Neural-network predictions for possibly hypothetical materials (not first-principles results).

We ran an ML model of the study of a defect (r2SCAN, against HSE06's band edges) on a K_Ba center in monoclinic Ba₅Ge₂N₆ in C2/c (remark: further charges may be stable) and found that its mid-gap defect formation energy in the most favourable chemical-potential limit is 1.13 eV.
We ran ML-DFT (r2SCAN) on monoclinic B₄N in Cm and found that its αV/3 at 300 K is 2.3 ppm/K.
We ran ML-DFT (r2SCAN) on amorphous germanium silicon zirconium oxide (Si/(Ge+Si+Zr) = 0.24, Zr/(Ge+Si+Zr) = 0.06) (remark: a learned potential made the glass) and found that its static relative permittivity is 5.57.
When tetragonal Ta₆ReAu(001) surface in P4/mmm is calculated with ML-r2SCAN+rVV10, the surface energy is 2.81 J m-2.